Estimated by a model fitted to DFT

Within ML-estimated HSE06, the P_Zr-Te_O complex in monoclinic ZrO2 is found to have a fixed-charge binding energy (q = +7) of 0.83 eV.

Within ML-predicted r2SCAN, Ti interstitial carrying total charge 0 in hafnon, HfSiO4 is found to have a migration energy of 0.79 eV.

Within estimated HSE06, one Ca atom in place of a host Ga atom and the Al_Ga substitutional defect side by side in crystalline InGaZnO4, with Ga and Zn ordered in rows is found to have a binding energy (positive if they attract) (Fermi level at the valence band's top) of 0.09 eV.

Within surrogate HSE06, an extra, interstitial cobalt atom paired with an O_i interstitial in Hf0.5Zr0.5O2 in hafnia's polar orthorhombic form, with Hf and Zr in alternate (001) planes (remark: shallow levels aren't counted) is found to have a -2/-3 level, VBM-referenced of 5 eV.

Re substituting for Hf adjacent to one F atom in place of a host O atom in o-HfO2 (Pca21) was studied in ML-estimated HSE06, where its complex binding energy for total charge -6 equals 0.48 eV.

Within ML-predicted r2SCAN, interstitially diffusing I, q = +1 in GaAs (zinc-blende) is found to have a kinetic barrier to long-range diffusion of 1.12 eV.

The Lu_La-Nb_La complex in rhombohedral LaAlO3 was studied in estimated HSE06 (remark: shallow levels aren't counted), where its thermodynamic charge transition level (+1/0) from the valence band equals 3.94 eV.

Within ML-predicted HSE06, a C_i interstitial beside iron on the aluminum site in α-Al2O3 (R-3c) is found to have an energy lowering upon pairing, Fe_Al(0) + C_i(+4) → Fe_Al–C_i(+4) of 0.16 eV.

Within ML-HSE06, a nearest-neighbor pair of an extra, interstitial F atom and Mn substituting for In in bixbyite In2O3 is found to have a binding energy of the pair in charge state 0 of 0.62 eV.

Substitutional W on the Ga sublattice next to the Ga vacancy in β-Ga2O3 was studied in ML-predicted HSE06, where its fixed-charge binding energy (q = +1) equals 2.59 eV.

Within estimated HSE06, a complex of a single Cu vacancy and the Cr_i defect at nearest-neighbour separation in Cu2O (Pn-3m) is found to have a complex binding energy with E_F at mid-gap of 2.48 eV.

The first-neighbour pair formed by an interstitial N atom and Al at a site normally held by Si in 4H-SiC was studied in ML-HSE06 (remark: shallow levels aren't counted), where its ε(+2/+1) above the valence band maximum equals 0.15 eV.

N_i in Co (hcp) was studied in ML-estimated r2SCAN, where its diffusion barrier equals 1.2 eV.

Within ML-estimated HSE06, Ca on Al's site next to interstitial O in zinc-blende AlAs is found to have an energy lowering upon pairing, Ca_Al(+1) + O_i(0) → Ca_Al–O_i(+1) of 0.55 eV.

Within surrogate HSE06, substitutional sulfur on the oxygen sublattice beside a lanthanum atom occupying a strontium site in tetragonal SrTiO3 is found to have a E_B (neutral) of -0.18 eV.

Within surrogate HSE06, a single Li interstitial as a nearest neighbour of substitutional O on the N site in hexagonal BN (remark: shallow levels aren't counted) is found to have a 0/-1 level, VBM-referenced of 5.52 eV.

Zr on interstitial sites, q = +4 in La2O3 (P-3m1) (hexagonal) was studied in surrogate r2SCAN, where its kinetic barrier to long-range diffusion equals 1.7 eV.

Al in interstitial configuration carrying total charge 0 in C (Fd-3m) (diamond-cubic) was studied in estimated r2SCAN, where its migration barrier equals 1.6 eV.

Within ML-predicted HSE06, substitutional O on the N site adjacent to a single Se atom replacing N in wurtzite GaN (P63mc) (remark: shallow levels aren't counted) is found to have a depth of the +2/0 level below the CBM of 0.05 eV.

Within ML-estimated HSE06, N replacing a Se atom next to an extra, interstitial C atom in zinc-blende ZnSe is found to have an association energy for N_Se(-1) + C_i(+1) → N_Se–C_i(0) of 1.93 eV.

Substitutional O on the Te site in the first coordination shell of interstitial Be in ZnTe (F-43m) was studied in ML-HSE06 (remark: shallow levels aren't counted), where its transition level above valence band (+2/0) equals 1.27 eV.

Be substituting for Al paired with the Sr_Al substitutional defect at nearest-neighbour distance in wurtzite AlN was studied in surrogate HSE06, where its stabilization energy of the pair in Be_Al(0) + Sr_Al(+2) → Be_Al–Sr_Al(+2) equals 1.02 eV.

Within estimated HSE06, a nearest-neighbor pair of P on the O site and Al on the Ti site in anatase TiO2 is found to have a neutral-state association energy of 2.53 eV.

Within ML-predicted r2SCAN, W migration by the interstitial mechanism in MoS2 (P63/mmc) (bulk 2H, charge +3) is found to have a long-range migration barrier of 1.53 eV.

The nearest-neighbour pair of an extra Li atom between lattice sites and the Sr_Sn substitutional defect in alpha-SnO (P4/nmm) was studied in ML-predicted HSE06, where its binding energy (positive if they attract) (Sr_Sn(0) + Li_i(+1) → Sr_Sn–Li_i(+1)) equals 0.07 eV.

Within ML-estimated HSE06, Al in place of one Y atom next to a Se atom occupying an O site in cubic Y2O3 is found to have a binding energy (positive if they attract) (Al_Y(+2) + Se_O(+2) → Al_Y–Se_O(+4)) of 1.96 eV.

Interstitially diffusing K with charge +1 in Ge (Fd-3m) (diamond-cubic) was studied in ML-r2SCAN, where its rate-limiting migration barrier equals 1.31 eV.

Within ML-HSE06, substitutional Nb on the Ge sublattice paired with an extra, interstitial Co atom in α-quartz GeO2 is found to have a binding energy (positive if they attract) (Nb_Ge(+1) + Co_i(+1) → Nb_Ge–Co_i(+2)) of -0.58 eV.

The Al_Zn-Ni_Zn pair in wurtzite ZnO was studied in estimated HSE06, where its binding energy at E_F = the conduction band's bottom equals -0.06 eV.

Within estimated HSE06, a nearest-neighbor pair of a H atom at an interstitial site and a Be_Cd substitution in cubic CdTe is found to have a neutral-state association energy of 0.37 eV.

Cr hopping via vacancies in CoSi2 (Fm-3m) (fluorite-type, on Si's site, paired with a vacancy of Si) was studied in surrogate r2SCAN, where its migration barrier equals 1.84 eV.

Within estimated HSE06, the O_N-C_i pair in beta-Si3N4 (remark: shallow levels aren't counted) is found to have a transition level for +1/0 relative to the VBM of 2.21 eV.